Machine-learning estimates, not calculations

ML-r2SCAN+rVV10 predicts that Pm-3m Pd$_3$Sn(111) covered by R32 Ni$_3$S$_2$(10-11) has an ideal work of separation (W$_{sep}$) of 1.67 J m⁻².

ML-r2SCAN+rVV10 predicts that Pm-3n Nb$_3$Sn(100) covered by Fm-3m Ni(110) has an ideal work of separation (W$_{sep}$) of 4.32 J m⁻².

ML-r2SCAN+rVV10 predicts that R-3m RbHoS$_2$(10-14) covered by P6$_3$/mmc NbSe$_2$(0001) (remark: this method failed a lab check: work of separation) has an ideal work of separation (W$_{sep}$) of 0.37 J m⁻².

ML-r2SCAN+rVV10 gives I222 Ag$_2$BaSnS$_4$(001) covered by Im-3m Nb(110) (remark: this method failed a lab check: work of separation) an ideal work of separation (W$_{sep}$) of 2.73 J m⁻².

ML-r2SCAN+rVV10 gives P6$_3$/mmc YSF(0001) covered by P6/mmm YGa$_2$(0001) (remark: this method failed a lab check: work of separation) an ideal work of separation (W$_{sep}$) of 1.52 J m⁻².

ML-r2SCAN+rVV10 predicts that P-6m2 MoP(10-11) covered by P-31c Ti$_3$O(10-11) has an ideal work of separation (W$_{sep}$) of 4.16 J m⁻².

ML-r2SCAN+rVV10 gives Pm-3m TmMg(110) covered by Cmcm ZrSi$_2$(021) an ideal work of separation (W$_{sep}$) of 2.93 J m⁻².

ML-r2SCAN+rVV10 predicts that Pnnm FeAs$_2$(001) covered by Pnnm RuAs$_2$(010) has an ideal work of separation (W$_{sep}$) of 2.28 J m⁻².